A fitted model's guesses for real and hypothetical materials (not first-principles results).

Ta-terminated Ta2N (10−11) with a CuPd (110) overlayer; ML-r2SCAN+rVV10 (remark: this method failed a lab check); reversible work per unit area to separate the interface into two free surfaces 4.59 J/m^2
Ir(001) on WO2(100) (tugarinovite structure); ML-r2SCAN+rVV10 (remark: this method failed a lab check); reversible work per unit area to separate the interface into two free surfaces 2.70 J/m^2
CuAlO2 (01−12) with an In (101) overlayer; ML-r2SCAN+rVV10 (remark: this method failed a lab check); reversible work per unit area to separate the interface into two free surfaces 0.68 J/m^2
Mo2N (100) with a Ru (0001) overlayer; ML-r2SCAN+rVV10 (remark: this method failed a lab check); reversible work per unit area to separate the interface into two free surfaces 4.32 J/m^2
BaO-terminated BaZrO3 (001) with a Ga (010) overlayer; ML-r2SCAN+rVV10 (remark: this method failed a lab check); reversible work per unit area to separate the interface into two free surfaces 0.90 J/m^2
Cu3Au(111) on MoB(112) (α-MoB structure); ML-r2SCAN+rVV10 (remark: this method failed a lab check); reversible work per unit area to separate the interface into two free surfaces 3.24 J/m^2
TaSi2 (11−21) with an Ir (001) overlayer; ML-r2SCAN+rVV10 (remark: this method failed a lab check); reversible work per unit area to separate the interface into two free surfaces 5.46 J/m^2
Ta-terminated Ta2N (0001) with a Cu3Au (111) overlayer; ML-r2SCAN+rVV10 (remark: this method failed a lab check); reversible work per unit area to separate the interface into two free surfaces 4.28 J/m^2
CuPd(110) on AlN(10−10) (wurtzite structure); ML-r2SCAN+rVV10 (remark: this method failed a lab check); reversible work per unit area to separate the interface into two free surfaces 2.43 J/m^2
SnO2 (110) with a Pd (001) overlayer; ML-r2SCAN+rVV10 (remark: this method failed a lab check); reversible work per unit area to separate the interface into two free surfaces 1.70 J/m^2
Cr(110) on Li2O(111) (antifluorite structure); ML-r2SCAN+rVV10 (remark: this method failed a lab check); reversible work per unit area to separate the interface into two free surfaces 0.58 J/m^2
quartz-structured SiO2 (0001) with an Al (001) overlayer; ML-r2SCAN+rVV10 (remark: this method failed a lab check); reversible work per unit area to separate the interface into two free surfaces 0.21 J/m^2
W(110) on TaSi2(0001) (C40 structure); ML-r2SCAN+rVV10 (remark: this method failed a lab check); reversible work per unit area to separate the interface into two free surfaces 5.44 J/m^2
RuO2 (101) with a Ti (0001) overlayer; ML-r2SCAN+rVV10 (remark: this method failed a lab check); reversible work per unit area to separate the interface into two free surfaces 6.10 J/m^2
Sr(111) on TiO2-ended SrTiO3(001) (cubic perovskite structure); ML-r2SCAN+rVV10 (remark: this method failed a lab check); reversible work per unit area to separate the interface into two free surfaces 2.10 J/m^2
YAlO3 (100) with a Sn (100) overlayer; ML-r2SCAN+rVV10 (remark: this method failed a lab check); reversible work per unit area to separate the interface into two free surfaces 0.74 J/m^2
YAlO3 (100) with a Pt (111) overlayer; ML-r2SCAN+rVV10 (remark: this method failed a lab check); reversible work per unit area to separate the interface into two free surfaces 1.41 J/m^2
Ir(001) on MoSi2(110) (molybdenum disilicide structure); ML-r2SCAN+rVV10 (remark: this method failed a lab check); reversible work per unit area to separate the interface into two free surfaces 5.47 J/m^2
N-terminated Ti3AlN (111) with a Cd (0001) overlayer; ML-r2SCAN+rVV10 (remark: this method failed a lab check); reversible work per unit area to separate the interface into two free surfaces 1.44 J/m^2
Fe(110) on CoSi(001) (FeSi structure); ML-r2SCAN+rVV10 (remark: this method failed a lab check); reversible work per unit area to separate the interface into two free surfaces 4.13 J/m^2
BeAl2O4 (101) with an Ir (001) overlayer; ML-r2SCAN+rVV10 (remark: this method failed a lab check); reversible work per unit area to separate the interface into two free surfaces 1.75 J/m^2
Ti-terminated Ti3AlC2 (0001) with a Ti (0001) overlayer; ML-r2SCAN+rVV10 (remark: this method failed a lab check); reversible work per unit area to separate the interface into two free surfaces 4.31 J/m^2
Ru-terminated RuSi (111) with a Cu (001) overlayer; ML-r2SCAN+rVV10 (remark: this method failed a lab check); reversible work per unit area to separate the interface into two free surfaces 3.16 J/m^2
ZnGa2O4 (001) with an Ir (001) overlayer; ML-r2SCAN+rVV10 (remark: this method failed a lab check); reversible work per unit area to separate the interface into two free surfaces 1.59 J/m^2
TiB (101) with a Mo (110) overlayer; ML-r2SCAN+rVV10 (remark: this method failed a lab check); reversible work per unit area to separate the interface into two free surfaces 4.74 J/m^2
Fe(110) on NaCl(110) (rock salt structure); ML-r2SCAN+rVV10 (remark: this method failed a lab check); reversible work per unit area to separate the interface into two free surfaces 0.68 J/m^2
Ni2Si (100) with a Rh (111) overlayer; ML-r2SCAN+rVV10 (remark: this method failed a lab check); reversible work per unit area to separate the interface into two free surfaces 4.24 J/m^2
N-terminated Ta2N (−12−11) with a Pd (001) overlayer; ML-r2SCAN+rVV10 (remark: this method failed a lab check); reversible work per unit area to separate the interface into two free surfaces 4.04 J/m^2
Nb-terminated Nb2AlC (0001) with a TiAl (101) overlayer; ML-r2SCAN+rVV10 (remark: this method failed a lab check); reversible work per unit area to separate the interface into two free surfaces 4.37 J/m^2
YAlO3 (001) with a Cd (0001) overlayer; ML-r2SCAN+rVV10 (remark: this method failed a lab check); reversible work per unit area to separate the interface into two free surfaces 0.68 J/m^2
Mo2N (100) with a Pb (001) overlayer; ML-r2SCAN+rVV10 (remark: this method failed a lab check); reversible work per unit area to separate the interface into two free surfaces 1.68 J/m^2
YF3 (001) with a NiAl (110) overlayer; ML-r2SCAN+rVV10 (remark: this method failed a lab check); reversible work per unit area to separate the interface into two free surfaces 0.69 J/m^2